Provenance: each value below was estimated by a machine-learned model emulating the named method, and none was calculated or measured. Some random noise has been added.

The pair binding strength (energy by which the neutral pair lies below its separate neutral constituents) that ML-estimated HSE06 assigns to Al on the Ge sublattice in the first coordination shell of interstitial Ru in SiGe, ordered as zinc blende (the real alloy is random) is 1.5 eV.
Using ML-estimated r2SCAN, we find that the segregation energy per atom (most stable interface position minus a position inside the semiconductor) for Bi substituting for Si at the interface of SiGe(001) with an overlayer of YSi (CrB type) (remark: an idealized interface) is about -1.3 eV.
The ML-estimated r2SCAN functional places the interface segregation energy (referenced to the dopant inside the semiconductor, negative if the best interface site attracts it) for an extra H atom between lattice sites in the interfacial region of PtIn2/Si(111) (remark: an idealized interface) at -0.8 eV.
For an extra Na atom between lattice sites at the interface of Zr2Ag on Si(001) (remark: an idealized interface), the interfacial segregation energy (energy at the preferred interface site, taking the semiconductor interior as zero) at the ML-estimated r2SCAN level of theory is -2.23 eV.
ML-estimated r2SCAN relaxed separation work for the Ag(111)-on-W-ended WC(0001) (tungsten carbide structure) interface carrying 1.2e15 atoms/cm² of F (remark: not checked against measurements): 0.23 J/m2.
In the ML-estimated HSE06 description of the Al-on-Ga substitution in the first coordination shell of vanadium at an interstitial site in GaN (P63mc), the pair binding energy (energy of the isolated neutral defects minus that of the neutral pair) is 1.2 eV.
The predicted impurity-modified work of separation for the CuAu(101)/calcium hexaboride-type YB6(111) boundary decorated with O at 11.2 atoms per nm² (remark: not checked against measurements), using ML-estimated r2SCAN, is 0.2 J/m².
This section concerns Au(001) on Fe2P-type Pd2Si(11-21) with an amount of S equivalent to 1/3 ML between them (remark: not checked against measurements), whose interfacial work of separation (both surfaces relaxed, impurity retained by the one that binds it more strongly) in ML-estimated r2SCAN is 0.7 J/m².
Checked the ML-estimated r2SCAN+rVV10 film-substrate work of separation (including relaxation, with the impurity remaining on the surface where it is more stable) for Rh(111) bonded to O-ended delafossite-type PtCoO2(0001) with 1.3e15 Ti atoms per square centimetre in between (remark: this method has passed no lab check, and failed one on pairs that react) and got 6.82 J/m².
Note on Ge with one Mg atom in place of a host Ge atom sitting right next to interstitial W: pair binding energy (neutral charge states, negative if unbound) with ML-estimated HSE06 is 1.57 eV.
